These calculated values have been blurred a little, so none is exact.

The approximate r2SCAN+rVV10 with HSE06 band edges prediction for the electron Schottky barrier of Ni<sub>3</sub>Ge (110) [Pm-3m] on top of CdZnTe<sub>2</sub> (112) [P-4m2] [zincblende (110)] (remark: this method failed a lab check: a barrier's change between two metals on one substrate) is 0.5 eV.
Density functional theory with approximate r2SCAN with HSE06 band edges puts the electron Schottky barrier for VAu<sub>2</sub>/AlN (10-10) (remark: this method failed its lab check) at about 2.90 eV.
Checked the approximate r2SCAN with HSE06 band edges electron Schottky barrier for CrB/Si (110) (remark: this method failed its lab check) and got about 0.15 eV.
The value we adopt for the approximate r2SCAN+rVV10 with HSE06 band edges electron Schottky barrier of P-3m1 PtSe2(0001) on R-3m SnSb2Te4(0001) (remark: this method failed a lab check: a barrier's change between two metals on one substrate) is about -0.1 eV.
We consider CuAu (101) bonded to polar orthorhombic hafnia-type HfO<sub>2</sub> (210), for which the approximate r2SCAN+rVV10 with HSE06 band edges electron Schottky barrier is about 3.11 eV.
For a system consisting of Cr(110) on Ca-ended CaZrO3(010) (orthorhombic perovskite structure), the approximate r2SCAN+rVV10 with HSE06 band edges electron Schottky barrier is about 1.50 eV.
The electron Schottky barrier that approximate r2SCAN with HSE06 band edges assigns to α-FeSi<sub>2</sub>/CdSe (000-1) (remark: this method failed a lab check: a barrier's change between two contacts on one III–V crystal; this method failed a lab check: a barrier's change between two nitrides or other such compounds on Si or Ge) is about -0.33 eV.
